Task: estimate the ML-r2SCAN + spin-orbit coupling result for Ag5MgTaO6 [P-31c].
Answer: r2SCAN-calculated gap including spin-orbit effects 0.98 eV

Task: estimate the ML-r2SCAN + spin-orbit coupling result for rhombohedral Y<sub>2</sub>TeS<sub>2</sub> [R-3m, no. 166].
Answer: r2SCAN-calculated gap including spin-orbit effects 1.86 eV

Task: estimate the ML-r2SCAN + spin-orbit coupling result for CaLaAs2S7 [Imma].
Answer: r2SCAN-calculated gap including spin-orbit effects 0.73 eV

Q: What does ML-r2SCAN + spin-orbit coupling give for monoclinic C<sub>10</sub>H<sub>24</sub>ClN<sub>2</sub>NaO<sub>5</sub> [C2, no. 5]?
A: The r2SCAN-calculated gap including spin-orbit effects is 5.28 eV.

Q: What does ML-r2SCAN + spin-orbit coupling give for Ag2HfBr4Cl2 [C2/m]?
A: The r2SCAN-calculated gap including spin-orbit effects is 2.64 eV.

Task: estimate the ML-r2SCAN + spin-orbit coupling result for cubic KCaCoH<sub>6</sub> [F-43m, no. 216].
Answer: r2SCAN-calculated gap including spin-orbit effects 2.37 eV

Q: What does ML-r2SCAN + spin-orbit coupling give for BiIn2AlS6 [C2/c]?
A: The r2SCAN-calculated gap including spin-orbit effects is 1.62 eV.

Q: What does ML-r2SCAN + spin-orbit coupling give for monoclinic BaScBO<sub>4</sub> [P2<sub>1</sub>/m, no. 11]?
A: The r2SCAN-calculated gap including spin-orbit effects is 4.31 eV.

Q: What does ML-r2SCAN + spin-orbit coupling give for trigonal Rb<sub>3</sub>CaHg<sub>2</sub>F<sub>9</sub> [P-3m1, no. 164]?
A: The r2SCAN-calculated gap including spin-orbit effects is 2.57 eV.

Task: estimate the ML-r2SCAN + spin-orbit coupling result for ZnSb4(NH3)6S7 [P-1].
Answer: r2SCAN-calculated gap including spin-orbit effects 2.06 eV

Task: estimate the ML-r2SCAN + spin-orbit coupling result for CrO2Cl2 [Fdd2].
Answer: r2SCAN-calculated gap including spin-orbit effects 2.26 eV

Q: What does ML-r2SCAN + spin-orbit coupling give for cubic GaF<sub>3</sub> [Im-3, no. 204]?
A: The r2SCAN-calculated gap including spin-orbit effects is 6.25 eV.